Estimated by a model fitted to DFT

When zirconium replacing hafnium complexed with copper replacing hafnium in ferroelectric orthorhombic HfO2 is calculated with ML-HSE06 (remark: shallow levels aren't counted), the transition level above valence band (-2/-3) is 2.86 eV.